Values estimated by a neural network for possibly hypothetical materials (not first-principles results):

ML-r²SCAN+rVV10 with HSE06 band edges run on Hf(0001) on SiO2(001) (P41212) (remark: this method failed a lab check) finished: electron barrier height = 2.6 eV
ML-r²SCAN+rVV10 run on amorphous Bi14Ge6Se80 (remark: a learned potential made the glass) finished: formation energy per atom = -0.1 eV per atom
ML-r²SCAN with HSE06 band edges run on Au2Bi/AlN(10-10) metal-semiconductor junction (remark: this method failed a lab check) finished: electron barrier height = 2.9 eV
ML-r²SCAN+U run on BaSr8Ca7Cu8F48 (space group #2) finished: electron effective mass m* = 41 m0
ML-r2SCAN run on Cr3In2S2(0001) surface (space group #166) finished: surface energy γ = 0.6 J/m^2
ML-r2SCAN run on LaBi7Sc8O24 (space group #146) finished: clamped-ion dielectric permittivity ε(∞) = 5.2
ML-HSE06 run on Cs7NaMn12O24 (space group #62) finished: estimated electronic band gap = 3.1 eV
ML-HSE06 run on C14H9Cl2NO (space group P21) finished: static εr = 3.8
ML-r2SCAN run on Zr9Nb7B24(11-20) surface (space group #146) finished: surface energy γ = 3.2 J/m^2
ML-HSE06 + SOC run on In0.5625Al0.4375As0.75Sb0.25/GaAs0.9375P0.0625 on CdSe(110) (remark: this method failed a lab check) finished: electron barrier from In0.5625Al0.4375As0.75Sb0.25 into GaAs0.9375P0.0625 = -0.5 eV
ML-DD-RSH-CAM run on Al2Te3 (space group #9), tellurium-on-aluminum antisite (Te_{Al}) (remark: further charges may be stable) finished: trap level Et − Ev (−/0) = 0.7 eV
ML-r²SCAN with hybrid band edges run on amorphous Hf0.5Si0.5S1.71N0.19 on Si (remark: a learned potential made the glass; this method failed a lab check) finished: CBO (Hf0.5Si0.5S1.71N0.19 relative to Si) = 1.3 eV
ML-r2SCAN run on YPd2(11-22) surface (space group #194) finished: vacuum work function = 3.6 eV
ML-r2SCAN run on melt-quenched amorphous SiO2-Al2O3-MgO-Ta2O5 (19.9 mol% MgO, 19.3 mol% Al2O3 and 5 mol% Ta2O5, balance SiO2) (remark: a learned potential made the glass) finished: formation energy per atom = -3.0 eV per atom
ML-r²SCAN with HSE06 band edges run on NbS/Ga2AsP(001) metal-semiconductor junction (remark: this method failed a lab check) finished: electron barrier height = 1.1 eV
ML-r2SCAN run on MnMo2GeN (space group #140) finished: formation energy per atom = -0.2 eV per atom
ML-r²SCAN+rVV10 run on Co(0001) deposited on TaN-terminated Ta2N(10−11) (remark: this method failed a lab check) finished: ideal work of separation = 3.2 J/m^2
ML-r2SCAN run on Ba2(NO3)(OH)3(20-21) surface (space group #189), from the bulk band edges finished: ionization potential (IP) = 5.6 eV
ML-PBEsol run on CaNi2Au (space group #139) finished: formation energy per atom = -0.1 eV per atom
ML-r2SCAN run on In7Sn4Bi (space group #12) finished: formation energy per atom = 0.1 eV per atom
ML-r2SCAN run on Ba3GeO5 (space group #3) finished: electronic contribution to the dielectric constant from r2SCAN = 3.5
ML-r2SCAN run on Ag9AlS6 (space group P1) finished: electron effective mass m* = 0.20 m0
ML-HSE06 run on melt-quenched amorphous Si0.72La0.16Y0.12O1.07N0.53 (remark: a learned potential made the glass) finished: estimated energy gap including band tails = 4.5 eV
ML-HSE06 + SOC run on In0.125Al0.3125Ga0.5625As/Al0.625In0.375P on a (001) In0.8125Al0.1875P substrate (remark: this method failed a lab check) finished: hole barrier from In0.125Al0.3125Ga0.5625As into In0.375Al0.625P = 0.5 eV